Estimated by a model fitted to DFT

Task: estimate the estimated r2SCAN+rVV10 result for Pt(110) [Fm$\bar{3}$m] on TaN(11$\bar{2}$0) [P$\bar{6}$m2].
Answer: work of separation 4.78 J/m²

Q: What does estimated r2SCAN+rVV10 give for YCo$_5$(0001) [P6/mmm] on MoO$_2$(100) [P4$_2$/mnm]?
A: The work of separation is 2.22 J/m².

Task: estimate the estimated r2SCAN+rVV10 result for ZrN(100) [Fm$\bar{3}$m] on BeO$_2$H$_2$(001) [P2$_1$2$_1$2$_1$] (remark: this method failed a lab check: work of separation).
Answer: work of separation 1.07 J/m²

Q: What does estimated r2SCAN+rVV10 give for R-3m CuRhO2(01-12) on Fm-3m NaBr(100)?
A: The work of separation is 0.62 J/m².